Predictions of a model fitted to DFT for real and hypothetical materials (not simulated directly).

ML-r²SCAN run on tetragonal intermetallic Ca2Rh3CuAl4 (space group No. 115) finished: plasma frequency = 4.44 eV
ML-r²SCAN run on triclinic O8Se3Sr2 (space group No. 2), T/K = 300 finished: k_L (no isotope scattering) = 1.17 W/mK
ML-r²SCAN+rVV10 with HSE06 band edges run on rhombohedral KLaTe2 (potassium lanthanum telluride) (space group No. 166), Ba at the K position (Ba_K) (remark: further charges may be stable) finished: E(0/+) - E_VBM = 2.15 eV
ML-r²SCAN with HSE06 band edges run on ScB2/ZnO (000-1) contact (remark: this method failed a lab check) finished: Schottky barrier height for electrons = -0.11 eV
ML-r²SCAN run on a-SiO2/a-HfO2 (oxide layer: 50% Be + 50% Nb) (remark: a learned potential made the glass; this method failed a lab check; the HfO2 is largely crystalline) finished: threshold voltage shift = -0.029 V
ML-r²SCAN+rVV10 run on a-Ta0.87B0.08Nb0.05O2.42 (remark: a learned potential made the glass) finished: energy of formation ΔE_f = -2.97 eV per atom
ML-PBEsol run on TiTaSi3 (space group Cmcm), (131) surface finished: surface formation energy = 1.96 J/m2
ML-r²SCAN run on orthorhombic CrGa6HoLaSi (space group No. 46) finished: bulk modulus B = 78 GPa
ML-r²SCAN run on cubic CoCu3C (cobalt copper carbide) (space group No. 221), (310) surface plane finished: work function = 4.67 eV
ML-r²SCAN+rVV10 run on monoclinic O13P4Sb2 (space group No. 15) finished: effective mass of holes = 3.7 mₑ
ML-HSE06 run on orthorhombic N2O3Zr3 (space group No. 63), O vacancy defect (Vac_O) (remark: further charges may be stable) finished: E(0/+) - E_VBM = 2.89 eV
ML-r²SCAN run on Ag3Nb/a-HfO2 (remark: a learned potential made the glass) finished: rigid work of separation = 0.70 J/m2